formula  symmetry  case  theory  result
Mn3Fe2Ni10Ag2Sb3  Fm-3m  (110) surface  an ML model of the study of adsorption in HSE06 (starting from r²SCAN's structures)  O adsorption energy (HSE06) -0.23 eV
ZrGeO4  Pmmn  (010) surface  an ML model of the study of adsorption in HSE06+D4 (starting from r²SCAN's structures)  H adsorption energy (HSE06+D4) 0.57 eV
C9ScTi9  P-1  (001) surface plane  an ML model of the study of adsorption in HSE06+D4 (starting from r²SCAN's structures)  CO adsorption energy (HSE06+D4) -2.94 eV
Al7GeSr2  P4/mmm  (001) surface plane  an ML model of the study of adsorption in HSE06 (starting from r²SCAN+rVV10's structures)  O adsorption energy (HSE06) -1.46 eV
BMo  Pnma  (010) surface plane  an ML model of the study of adsorption in HSE06 (starting from r²SCAN's structures)  H adsorption energy (HSE06) -0.64 eV
Sc6P5  C2/m  (101) surface  ML-RPBE  H adsorption energy (RPBE) -0.40 eV
Ag6Ga3La2  P-62m  (11-20) surface plane  an ML model of the study of adsorption in HSE06 (starting from r²SCAN's structures)  H adsorption energy (HSE06) -0.47 eV
Mg3SrTe4  P-43m  (100) surface  an ML model of the study of adsorption in HSE06+D4 (starting from r²SCAN+rVV10's structures)  O adsorption energy (HSE06+D4) 0.71 eV
Ta2VSi6  C222  (010) surface  ML-BEEF-vdW, on RPBE's structures  BEEF-vdW hydrogen adsorption energy E_ads -0.17 eV
BiCa2Pt2  C2/c  (31-1) surface plane  ML-RPBE  Cl adsorption energy (RPBE) -1.87 eV
Rh2SbTe  P-6m2  (0001) surface plane  ML-r2SCAN  DFT-r2SCAN adsorption energy of atomic hydrogen -0.38 eV
Ge16Nb6ScTa  Cmm2  (101) surface plane  ML-RPBE  H adsorption energy (RPBE) -0.05 eV